Surrogate-model predictions

trigonal Ti<sub>6</sub>O(0001) on top of CaCu5-type YCo<sub>5</sub>(11-21) was studied in ML-r2SCAN+rVV10, where its work of separation W<sub>sep</sub> equals 4.53 J m⁻².

Within ML-r2SCAN+rVV10, cubic BaZrO<sub>3</sub>(110) on top of γ-AgI(110) is found to have a work of separation W<sub>sep</sub> of 0.57 J m⁻².

Within ML-r2SCAN+rVV10, Fm-3m ScN(100) on Pnma BaCl2(100) is found to have a work of separation W<sub>sep</sub> of 0.37 J m⁻².

A15 Cr<sub>3</sub>Si(100) on top of tetragonal BaTiO<sub>3</sub>(100) was studied in ML-r2SCAN+rVV10 (remark: this method failed a lab check: work of separation), where its work of separation W<sub>sep</sub> equals 2.26 J m⁻².

L12 CuAu<sub>3</sub>(110) on top of rhombohedral Sr<sub>2</sub>NBr(10-14) was studied in ML-r2SCAN+rVV10 (remark: this method failed a lab check: work of separation), where its work of separation W<sub>sep</sub> equals 1.52 J m⁻².

cubic PtSn<sub>2</sub>(110) on top of hexagonal NbN(10-10) was studied in ML-r2SCAN+rVV10, where its work of separation W<sub>sep</sub> equals 0.83 J m⁻².

Within ML-r2SCAN+rVV10, orthorhombic RuSb<sub>2</sub>(110) on top of orthorhombic Si<sub>2</sub>N<sub>2</sub>O(010) is found to have a work of separation W<sub>sep</sub> of 1.13 J m⁻².

cubic LaSe(100) on top of orthorhombic GeS(100) was studied in ML-r2SCAN+rVV10 (remark: this method failed a lab check: work of separation), where its work of separation W<sub>sep</sub> equals 0.9 J m⁻².

hexagonal Zr<sub>5</sub>Si<sub>3</sub>(10-10) on top of orthorhombic LaGaO<sub>3</sub>(100) was studied in ML-r2SCAN+rVV10 (remark: this method failed a lab check: work of separation), where its work of separation W<sub>sep</sub> equals 2.99 J m⁻².

Fm-3m TaC(100) on F-43m AlSb(100) was studied in ML-r2SCAN+rVV10 (remark: this method failed a lab check: work of separation), where its work of separation W<sub>sep</sub> equals 1.41 J m⁻².

Within ML-r2SCAN+rVV10, Be(0001) on CaMoO4(001) (scheelite structure) (remark: this method failed a lab check: a work of adhesion's change between two substrates) is found to have a work of separation W<sub>sep</sub> of 0.51 J m⁻².

Within ML-r2SCAN+rVV10, β′-NbRu(110) on top of cubic Laves phase PrPt<sub>2</sub>(111) is found to have a work of separation W<sub>sep</sub> of 3.55 J m⁻².